{"formula": "a-Al2O3–ZrO2–Ta2O5 (38.6 mol% Al2O3, 57.1 mol% ZrO2, 4.3 mol% Ta2O5)", "xc": "ML-r2SCAN with HSE06's shift", "remark": "a learned potential made the glass; this method failed a lab check", "estimated Tauc gap [eV]": 5.25}
{"formula": "ScGeO2(BO3)", "sg": "#58", "xc": "ML-DFT (r2SCAN)", "mean electron effective mass [m_e]": 0.90}
{"formula": "Cs2MgS3", "sg": "#14", "case": "neutral missing S atom, sulfur chemical potential at its upper limit", "xc": "ML-r2SCAN+rVV10", "formation energy [eV]": 0.93}
{"formula": "β-Al0.75In0.5Ga0.75O3/β-AlGaO3 grown on β-Al0.5Ga1.5O3(001)", "xc": "an ML model of a dielectric-dependent hybrid + spin-orbit coupling", "remark": "this method failed a lab check", "hole barrier from the first layer into the second [eV]": 0.32}